Neither calculated nor measured, every value below is a machine-learned model's estimate of what the named method would find. Some random noise has been added.

In this work, the work of separation after relaxation for MoC(10-10) covered first with chlorine at 1/2 monolayer coverage and then with Re(0001) (remark: this method has passed no lab check, and failed one on pairs that react) at the estimated r2SCAN+rVV10 level is 0.4 J m⁻².
The estimated HSE06 data give the binding energy Eb (energy released on pairing) for neutral defects for Ta on Sn's site next to interstitial Au in rutile SnO2 (P42/mnm) as 1.2 eV.
The short answer is that the estimated r2SCAN+rVV10 interfacial work of separation for a layer of Bi(0001) on a substrate of CoSi2(110) with sulfur at a dose of 6.7e14 cm^-2 sandwiched between them (remark: this method has passed no lab check, and failed one on pairs that react) is 0.5 J m⁻².
For the energy of segregation (dopant at the optimal interface site minus dopant in the semiconductor) of silicon substituting for Ge sitting between the amorphous Lu2O3 film and the Ge(100) surface (remark: an idealized interface; a learned potential made the glass), estimated r2SCAN yields -1.80 eV.
The estimated r2SCAN value of the relaxed separation work for an overlayer of Au(001) on bixbyite-structured In2O3(110) with 8.3e14 boron atoms per square centimetre at the buried interface (remark: not checked against measurements) is 0.72 J m⁻².
Within the estimated r2SCAN approximation, the bulk-to-interface segregation energy for the germanium-on-Si substitution at the interface of Si(110) with an overlayer of NbB2 (remark: an idealized interface) takes the value -0.2 eV.
According to estimated r2SCAN, the interface segregation energy (lowest-energy interface site minus semiconductor bulk site) for phosphorus occupying one Si site where YIn meets Si(111) (remark: an idealized interface) equals about -1.5 eV.
Modelling a Mo–vacancy defect pair (Mo$_\text{i}$–V$_\text{La}$) in A-lanthanum(III) oxide with estimated HSE06, one finds that the E$_{bind}$ for neutral pair from neutral constituents (energy released on pairing) is about 7.23 eV.
With the estimated HSE06 functional, the binding energy for neutral defects (energy released on pairing) for the Se–F complex (Se_F–F_i) in fluorite calcium fluoride works out to about 1.6 eV.
Density functional theory with estimated r2SCAN puts the relaxed separation work for Cu(111) on TaN-terminated ε-TaN-structured TaN(11-21) with fluorine at an areal density of 5.7 nm^-2 between them (remark: not checked against measurements) at about 0.0 J m⁻².
Note on CaGe on Ge(110) with a single beryllium atom replacing Ge at the interface (remark: an idealized interface): interfacial segregation energy (energy at the preferred interface site, taking the semiconductor interior as zero) with estimated r2SCAN is about -0.78 eV.
[estimated HSE06] The E_bind (positive = bound) for neutral pair from neutral constituents for Si-site Fe paired with Ge-site O (FeSi–OGe) in zinc-blende SiGe (alloy with ordered site occupancy) is about 1.99 eV.
Q: What is the estimated r2SCAN segregation energy (final minus initial energy as the dopant leaves the semiconductor interior for the best interface site) for a single tin atom replacing Si sitting between the ErSi film and the SiGe(100) surface (remark: an idealized interface)? A: -0.4 eV.
Property: relaxed work of separation; system: the interface between Cu(111) and β-gallia-structured Ga2O3(010) containing 10.2 boron atoms per square nanometre (remark: this method failed a lab check: a work of adhesion's change between two substrates); estimated r2SCAN+rVV10 value: 1.8 J m⁻².
[estimated HSE06] The association energy (neutral pair from neutral constituents, energy released on pairing) for a defect pair of gallium-site carbon and oxygen-site fluorine in beta-gallia (No. 12) is 1.3 eV.
